# Predictions of a model fitted to DFT for known or invented materials (not simulated directly)

crystal	functional	remark	maximum zone-center phonon frequency (no LO-TO splitting) [cm⁻¹]
Heusler Pd2TiIn	ML-DFT-r2SCAN	without LO-TO splitting	188